Surrogate-model predictions

- face-centered cubic Al(111)/cubic Ar(110): ML-estimated r2SCAN+rVV10 (remark: this method failed a lab check: work of separation) ideal work of separation (W_sep) 0.1 J/m²